# Machine-learning estimates for real and hypothetical materials

InTe6I3 (Cc) | ML-r²SCAN+rVV10 | energy separation between the two lowest conduction bands 0.1 eV
NaCaHfF7 (Cmcm) | ML-r2SCAN meta-GGA | energy separation between the two lowest conduction bands 0.0 eV